# A fitted model's guesses for known or invented materials

ML-r2SCAN+rVV10 run on cesium silver palladium chloride (Cs2Ag2PdCl6) (space group Pmmn) finished: m_h = 1.37 m₀
ML-r2SCAN+U run on calcium nickel oxide (Ca4NiO5) (space group Pmma) finished: m_h = 2.80 m₀
ML-HSE06 with spin-orbit coupling where it matters, averaged at 300 K, over all directions run on MgHg2S3 (space group Cc) finished: average effective mass of holes with the HSE06 hybrid functional = 1.07 m₀
ML-r2SCAN meta-GGA run on calcium osmium oxide (Ca2OsO6) (space group P42/mnm) finished: m_h = 3.3 m₀
ML-r2SCAN+rVV10 run on VTlAs2Se7 (space group C2) finished: m_h = 2.27 m₀
ML-r2SCAN+U run on Sr6Co3FeO12 (space group C2) finished: m_h = 6.5 m₀
ML-r2SCAN+rVV10 run on TlSrAsSe4 (space group P21/m) finished: m_h = 0.85 m₀
ML-r2SCAN+rVV10 run on C5H18Sc9N (space group C2/c) finished: m_h = 2.78 m₀